Surrogate-model predictions

ML-r2SCAN+rVV10 run on tetragonal CuGaTe2(110) with a cubic CsBr(110) overlayer finished: ideal work of separation = 0.24 J m⁻²
ML-r2SCAN+rVV10 run on α-Al(111) with a fcc Cu(110) overlayer finished: ideal work of separation = 3.17 J m⁻²
ML-r2SCAN+rVV10 run on Ce(111) on CaMoO4(001) (scheelite structure) (remark: this method failed a lab check: a work of adhesion's change between two substrates) finished: ideal work of separation = 2.2 J m⁻²
ML-r2SCAN+rVV10 run on cubic PbSe(100) with a cubic Fe3O4(100) overlayer (remark: this method failed a lab check: work of separation) finished: ideal work of separation = 1.06 J m⁻²
ML-r2SCAN+rVV10 run on Sn(100) on Li3PO4(010) (lithiophosphate structure) (remark: this method failed a lab check: a work of adhesion's change between two substrates) finished: ideal work of separation = 0.34 J m⁻²
ML-r2SCAN+rVV10 run on cubic FeNi3(110) with a cubic CoSi(110) overlayer finished: ideal work of separation = 4.67 J m⁻²
ML-r2SCAN+rVV10 run on W(110) coating on LaPO4(001) (remark: this method failed a lab check: a work of adhesion's change between two substrates) finished: ideal work of separation = 1.12 J m⁻²
ML-r2SCAN+rVV10 run on cubic CeO2(110) with a monoclinic Al2O3(100) overlayer finished: ideal work of separation = 1.14 J m⁻²
ML-r2SCAN+rVV10 run on rhombohedral CaCO3(0001) with an orthorhombic V2C(010) overlayer (remark: this method failed a lab check: work of separation) finished: ideal work of separation = 1.38 J m⁻²
ML-r2SCAN+rVV10 run on tetragonal BaTiO3(110) with an orthorhombic LaCrO3(001) overlayer finished: ideal work of separation = 3.12 J m⁻²
ML-r2SCAN+rVV10 run on F-43m CdSe(110) on P63/mmc CuAlO2(10-10) finished: ideal work of separation = 0.32 J m⁻²
ML-r2SCAN+rVV10 run on tetragonal Ti5Si4(001) with a tetragonal TaTe4(100) overlayer finished: ideal work of separation = 1.9 J m⁻²